Estimated by a model fitted to DFT

Crystal & Functional & Interfacial work of separation [J/m^2] \\
\hline
Cmcm Zr3AlN(021) on Fm-3m Ca(111) & surrogate r²SCAN+rVV10 & 1.98 \\
tetragonal Mo5Ge3(101)/hexagonal WC(11-20) & surrogate r²SCAN+rVV10 & 5.03 \\
cubic Nb3Ge(110)/hexagonal Ru(0001) & surrogate r²SCAN+rVV10 & 4.92 \\
Pm-3m HoRh(110) on Im-3m Ta(110) & surrogate r²SCAN+rVV10 & 3.97 \\